Output of a DFT surrogate for materials that may not exist (not first-principles results):

When a (001) slab of anti-K2NiF4-type Ca$_4$P$_2$O (from the bulk band edges) is calculated with ML-r²SCAN+rVV10, the ionization energy is 3.7 eV.
We ran ML-r²SCAN on YLi$_3$S$_3$ in R-3, no. 148 and found that its shear modulus is 33 GPa.
When ordered Sn$_{0.125}$Ge$_{0.5}$Si$_{0.375}$ in I-42m, no. 121 is calculated with ML-HSE06, the formation energy is 0.1 eV per atom.
We ran ML-evGW0 on ordered Sr$_2$Si$_{0.75}$Ge$_{0.25}$ in Pnma, no. 62 and found that its estimated band gap is 0.8 eV.
When non-crystalline nickel-boron (72 at.% Ni and 28 at.% B, 2.347 g/cc) is calculated with ML-r²SCAN+rVV10 (remark: a learned potential made the glass), the Young's modulus is 182 GPa.
We ran ML-r²SCAN+rVV10 on amorphous Hf41Al30In22Sn7 oxide (remark: a learned potential made the glass) and found that its formation energy is -3.0 eV/atom.
When Bi at infinite dilution in Au is calculated with ML-r²SCAN, the heat of solution from its element is 0.7 eV.
When RbLaTiS$_4$ in P2$_1$/m, no. 11 is calculated with ML-r²SCAN+rVV10, the electron effective mass is 2.2 electron masses.
We ran ML-r²SCAN+rVV10 with HSE06 band edges on 1L-Bi$_2$Se$_3$ supported on ZrSiSe (remark: this method failed a lab check) and found that its electron barrier is -0.4 eV.
When Ca$_2$GeSe$_4$ in P2$_1$, no. 4 is calculated with ML-r²SCAN+rVV10, the hole mass is 1.0 m_e.
When Ca$_2$LaInSe$_{18}$S$_7$ in P-1, no. 2 (temperature: 300 K) is calculated with ML-r²SCAN+rVV10, the isotopically pure lattice thermal conductivity is 0.6 W/(m K).
When a (001) slab of PbFCl-type NdOCl (from the bulk band edges) is calculated with ML-HSE06 (remark: 4f levels left out), the ionization energy is 8.1 eV.
When O vacancy in CaNbO4 in I41/a is calculated with ML-HSE06 (remark: further charges may be stable), the transition level above valence band (+1/0) is 2.0 eV.
When Pt$_3$Sn(111) bonded to LiF(001) is calculated with ML-r²SCAN+rVV10 with HSE06 band edges, the electron barrier is 6.4 eV.
We ran ML-r²SCAN on Co$_3$NiSi$_4$ in Pm, no. 6 and found that its bulk modulus is 200 GPa.
When La$_{12.9}$Ta$_{12.5}$Ti$_{5.4}$Al$_{3.1}$O$_{66.1}$ glass is calculated with ML-r²SCAN+rVV10 (remark: a learned potential made the glass), the Young's modulus is 92 GPa.
When ScNi$_2$Ga in contact with Si(111), with Pd segregation is calculated with ML-r²SCAN with HSE06 band edges (remark: this method failed a lab check), the electron barrier is 0.4 eV.
When CuNiCoSnS$_4$ in Cm, no. 8 is calculated with ML-r²SCAN+rVV10, the bulk modulus is 80 GPa.
When Bi(0001) bonded to TeO$_2$(101) is calculated with ML-r²SCAN+rVV10 with HSE06 band edges, the electron barrier is 1.5 eV.
When TbI$_2$ in Fmm2, no. 42 is calculated with ML-r²SCAN (remark: 4f levels left out), the estimated band gap is 0.4 eV.
When Sr2MnInS5 in P-1 is calculated with ML-HSE06, the estimated band gap is 1.4 eV.
When a film of amorphous Al$_{0.6}$La$_{0.4}$O$_{1.5}$ on 1L-WSe$_2$ is calculated with ML-r²SCAN with hybrid band edges (remark: a learned potential made the glass; this method failed a lab check), the electron barrier is 2.4 eV.
When Ge8Bi in I4/mmm is calculated with ML-r²SCAN, the bulk modulus is 64 GPa.
When Mo$_3$S$_4$ in contact with β-Ga$_2$O$_3$(-201) is calculated with ML-r²SCAN, the interface energy is 1.2 J/m².
We ran ML-PBEsol on a (001) slab of ScMoSi in P4/nmm, no. 129 and found that its work function is 3.0 eV.
When RhO$_2$ in contact with AlGaSb$_2$(001) is calculated with ML-r²SCAN, the interface energy is -5.3 J/m².
When N on Se's site in HgGa4As4Se in R3m (in the growth that favours it most) is calculated with ML-r²SCAN with HSE06 band edges (remark: further charges may be stable), the formation energy with Fermi level in mid gap is 2.7 eV.
We ran ML-HSE06 + spin-orbit coupling on the AlGaN (68.75% Al)/InGaN (18.75% In) interface, pseudomorphic on In$_{0.25}$Ga$_{0.75}$N(0001) (remark: this method failed a lab check) and found that its hole barrier from the first layer into the second is -0.3 eV.
We ran ML-r²SCAN on SrLaCdTaO$_6$ in Cc, no. 9 and found that its shear modulus is 57 GPa.
When a dysprosium-for-magnesium substitution in Mg$_2$HfO$_4$ in I4/mmm, no. 139 is calculated with ML-r²SCAN with HSE06 band edges (remark: further charges may be stable; 4f levels left out), the transition level above valence band (+1/0) is 4.4 eV.
We ran ML-r²SCAN+rVV10 on nickel-germanium-tellurium-selenium glass (9 at.% Ni, 27 at.% Ge, 13 at.% Te and 51 at.% Se) (remark: a learned potential made the glass) and found that its formation energy is -0.2 eV/atom.
We ran ML-r²SCAN on Nd3ScO6 in R-3 and found that its hole mass is 5 m_e.